Estimates, from a fitted model

# ML-estimated lattice constant c [Å]; ML-estimated volume per atom V₀ [Å^3]; ML-estimated Debye temperature [K]
AuHgGe [P63mc, hexagonal] = 6.86, 20, 143
Ti2Na4Ge3O12 [R-3c, rhombohedral] = 10.18, 12.7, 495
H8C4Br4O [P-421c, tetragonal] = 7.43, 14.4, 175
Ti3As2 [P-3m1, trigonal] = 5.65, 16.4, 377
Fe6Pr14Na3O36 [R-3c, rhombohedral] = 15.11, 12.7, 400
Na3PS3Te [P-421c, tetragonal] = 7.32, 24, 218
KGaS2 [I-42d] = 7.89, 25, 243
Sm3Gd2Ge4 [P41212, tetragonal] = 7.73, 25, 260
PRhO4 [P42/mnm, tetragonal] = 7.48, 11.4, 485
HgTe3 [P-421m, tetragonal] = 6.66, 32, 144
Mg0.21Cd0.79CO3 [R-3c] = 15.00, 11.1, 416
Li2Mg [P63/mmc] = 9.02, 22, 351
Ta0.06Mn0.94B2 [P6/mmm, hexagonal] = 3.574, 8.0, 816
Y6TeS12 [R-3] = 10.25, 23, 304
Sr5ZnSi2 [I4/mcm] = 18.57, 34, 226
Sr7Al2Sc6S19 [P63/mmc] = 13.90, 23, 331